# Predictions of a model fitted to DFT for real and hypothetical materials

We ran ML-r2SCAN+rVV10 and r2SCAN on Ag3NbTe2Se2 (space group Cmm2) and found that its electron Fröhlich coupling constant is 0.276.
When Sr3Al2As4 (space group C2/c) is calculated with ML-r2SCAN+rVV10 and r2SCAN, the electron Fröhlich coupling constant is 1.29.
When HgMn2S3 (space group Fdd2) is calculated with ML-r2SCAN, the electron Fröhlich coupling constant is 0.84.
When InTiSbO6 (space group P-31c) is calculated with ML-r2SCAN, the electron Fröhlich coupling constant is 1.82.
When Rb4La2HfCd2Se9 (space group Imma) is calculated with ML-r2SCAN+rVV10 and r2SCAN, the electron Fröhlich coupling constant is 2.41.
When CaSbAsO6 (space group P312) is calculated with ML-r2SCAN, the electron Fröhlich coupling constant is 1.82.
We ran ML-r2SCAN on MgU2Hg3O10 (space group P4/m) and found that its electron Fröhlich coupling constant is 7.2.
We ran ML-r2SCAN on YCuS2 (space group P2_1/c) and found that its electron Fröhlich coupling constant is 0.83.
We ran ML-r2SCAN on Sc3UO6Cl3 (space group P6_3/m) and found that its electron Fröhlich coupling constant is 7.0.
When Ca2Mg4Sn3As4P4 (space group C2/c) is calculated with ML-r2SCAN, the electron Fröhlich coupling constant is 0.47.
When AuO (space group P63/mmc) is calculated with ML-r2SCAN, the electron Fröhlich coupling constant is 0.174.
When ZnGaCu5Se3S2 (space group Cm) is calculated with ML-r2SCAN, the electron Fröhlich coupling constant is 0.178.